Estimated by a model fitted to DFT

compound & theory & remark & result \\
\hline
Fm$\bar{3}$m ZrN(100) on a Fd$\bar{3}$m LaNi$_2$(100) substrate & ML-estimated r2SCAN+rVV10 & - & separation work 2.15 J m-2 \\
P-31m PbSb2O6(11-20) on R-3c LaAlO3(10-11) & ML-estimated r2SCAN+rVV10 & - & separation work 2.05 J m-2 \\
Fm-3m Cu(111) on P-31m Li2ZrF6(10-11) & ML-estimated r2SCAN+rVV10 & this method failed a lab check: work of separation & separation work 0.23 J m-2 \\
P6$_3$/mcm Ti$_5$Si$_3$(10$\bar{1}$1) on a P6$_3$/mmc TaS$_2$(0001) substrate & ML-estimated r2SCAN+rVV10 & - & separation work 2.58 J m-2 \\
Fm$\bar{3}$m Au(111) on an Im$\bar{3}$m Ra(110) substrate & ML-estimated r2SCAN+rVV10 & - & separation work 2.06 J m-2 \\
Cmcm YGe(010) on a Pbam Ru$_5$Si$_3$(110) substrate & ML-estimated r2SCAN+rVV10 & - & separation work 3.47 J m-2 \\
Pnma Co2Si(001) on P2/c MgWO4(110) & ML-estimated r2SCAN+rVV10 & this method failed a lab check: work of separation & separation work 1.27 J m-2 \\
Ta(110) on Si3N4(10−10) (β-silicon nitride structure) & ML-estimated r2SCAN+rVV10 & this method failed its lab check & ideal work of separation (W$_{sep}$) 3.43 J m-2 \\